Estimates for ideal, clean interfaces

Formula	Theory	Remark	Work of separation [J/m²]
Fm-3m Pb(100) on Fdd2 Y3Ge5(001)	estimated r2SCAN+rVV10	-	0.96
BiOI(001) with a SnF<sub>3</sub>(100) overlayer	estimated r2SCAN+rVV10	-	0.18
P6/mmm AlB2(10-11) on P4/nmm AgLaOS(102)	estimated r2SCAN+rVV10	this method failed a lab check: work of separation	1.31
AgCuS(001) with a Nd<sub>2</sub>O<sub>2</sub>S(0001) overlayer	estimated r2SCAN+rVV10	-	1.03
Fm-3m LiI(110) on P4/nmm BaHBr(001)	estimated r2SCAN+rVV10	-	0.23
ZnIn<sub>2</sub>Se<sub>4</sub>(100) with a TiAlN<sub>2</sub>(110) [rock salt (100)] overlayer	estimated r2SCAN+rVV10	this method failed a lab check: work of separation	0.87
Nd<sub>2</sub>O<sub>2</sub>Se(0001) with a PtS(101) overlayer	estimated r2SCAN+rVV10	-	0.97
interface between Ir(001) and TaB(101)	estimated r2SCAN+rVV10	this method has passed no lab check, and failed one on pairs that react	5.18
interface between Sc(0001) and TiSi(001)	estimated r2SCAN+rVV10	this method has passed no lab check, and failed one on pairs that react	3.04
P4/mmm CoPt(100) on C2/m As2Te3(100)	estimated r2SCAN+rVV10	this method failed a lab check: work of separation	2.42
CuS(0001) with an IrO<sub>2</sub>(100) overlayer	estimated r2SCAN+rVV10	-	1.53
Sr<sub>2</sub>B<sub>2</sub>O<sub>5</sub>(001) with a MgGeP<sub>2</sub>(110) overlayer	estimated r2SCAN+rVV10	-	1.11
TaMoN(001) with a Mo<sub>3</sub>B<sub>2</sub>(110) overlayer	estimated r2SCAN+rVV10	-	3.17
B<sub>6</sub>P(01-12) with a Cu<sub>2</sub>O(111) overlayer	estimated r2SCAN+rVV10	-	2.87
CaCO<sub>3</sub>(10-14) with a Pt<sub>3</sub>Ge(101) overlayer	estimated r2SCAN+rVV10	this method failed a lab check: work of separation	0.68
LaLuO<sub>3</sub>(100) with a ZrOS(100) overlayer	estimated r2SCAN+rVV10	-	1.93
PbSb<sub>2</sub>O<sub>6</sub>(10-11) with a CrB<sub>4</sub>(001) overlayer	estimated r2SCAN+rVV10	this method failed a lab check: work of separation	2.24
Pd(100) with an YB<sub>2</sub>(10-10) overlayer	estimated r2SCAN+rVV10	-	4.73
I4/m Nb5Se4(100) on P21/m HfTe3(001)	estimated r2SCAN+rVV10	-	0.23
LaB<sub>6</sub>(111) with a CuAu(001) overlayer	estimated r2SCAN+rVV10	-	2.43
BiFeO<sub>3</sub>(11-20) with a WSi<sub>2</sub>(001) overlayer	estimated r2SCAN+rVV10	this method failed a lab check: work of separation	2.58
Ca<sub>2</sub>Ta<sub>2</sub>O<sub>7</sub>(110) with a HfS<sub>3</sub>(001) overlayer	estimated r2SCAN+rVV10	-	0.3
BaAgP(10-12) with a Nb<sub>5</sub>Te<sub>4</sub>(110) overlayer	estimated r2SCAN+rVV10	this method failed a lab check: work of separation	0.75
Cu(110) with a Mo<sub>3</sub>Ga(110) overlayer	estimated r2SCAN+rVV10	-	4.1
P-6m2 NbN(10-11) on P-3m1 Er2O2Se(01-11)	estimated r2SCAN+rVV10	this method failed a lab check: work of separation	2.25
Pt(111) with a PtSb(10-10) overlayer	estimated r2SCAN+rVV10	-	2.43
PrScO<sub>3</sub>(100) with a SmSF(001) overlayer	estimated r2SCAN+rVV10	-	1.25
NiO(100) with a KMgH<sub>3</sub>(100) overlayer	estimated r2SCAN+rVV10	-	0.54
P3121 IrGe4(10-11) on P213 CoSi(100)	estimated r2SCAN+rVV10	-	2.41
YTaO<sub>4</sub>(001) with a Zr<sub>3</sub>Si(110) overlayer	estimated r2SCAN+rVV10	this method failed a lab check: work of separation	2.42
Ibam SiSe2(010) on Fm-3m KCl(110)	estimated r2SCAN+rVV10	-	0.2
Pnma Ni2Ge(101) on P6/mmm YB2(11-20)	estimated r2SCAN+rVV10	-	3.11